Rough figures, taken from calculations and perturbed at random

β-Ga2O3, Zr at a Ga site paired with the Ga vacancy by approximate HSE06 (remark: the host may rearrange around Zr_Ga–v_Ga(+1); Zr_Ga–v_Ga can rearrange into a lower defect; v_Ga can rearrange into a lower defect) -> binding energy associated with Zr_Ga(+1) + v_Ga(0) → Zr_Ga–v_Ga(+1) 0.83 eV
HfO2 (space group Pca21), complex of aluminum on the hafnium site and fluorine on the oxygen site by approximate HSE06 -> binding energy (positive if they attract) (Al_Hf(0) + F_O(+1) → Al_Hf–F_O(+1)) 0.27 eV